1. CaGaF5 (P21/c), (10-2) surface: ML-DFT (r2SCAN) ionization potential 8.90 eV